Estimates only: a machine-learned model predicted what each named method would give, and no value below is a calculation or measurement. Some random noise has been added.

The binding energy (positive if they attract) (between neutral defects) obtained with surrogate HSE06 for the complex formed by a copper atom occupying a silicon lattice site and a hydrogen atom occupying a germanium lattice site (Cu_Si–H_Ge) in zincblende SiGe (F-43m, #216, ordered arrangement of the alloy atoms) is about 1.46 eV.
Checked the surrogate HSE06 binding energy Eb (isolated defects minus complex) for neutral defects for a defect pair of a La-on-Si substitution and a vanadium-on-Ge substitution in zincblende Si0.5Ge0.5 (F-43m, cubic, ordered arrangement of the alloy atoms) and got about 3.49 eV.
The surrogate HSE06 number for the binding energy of the complex (positive means attraction) for neutral defects of a defect pair of Si on a lattice site and a Cl interstitial in Ge is 0.1 eV.
According to surrogate HSE06, the pairing energy for neutral defects (energy released on pairing) for the O–Ag complex (O_i–Ag_i) in diamond-cubic germanium equals 0.36 eV.
Surrogate HSE06 | Pd<sub>Ge</sub>-Fe<sub>i</sub> in zincblende Si<sub>0.5</sub>Ge<sub>0.5</sub> (alloy with ordered site occupancy) | pairing energy for neutral pair from neutral constituents (positive means attraction) | 1.8 eV
With exchange and correlation described by surrogate HSE06, the stepwise interstitial binding energy for diamond cubic Si (Fd-3m) containing the F_i defect attached to the Mg2V cluster (remark: all defects neutral) is about 2.5 eV.
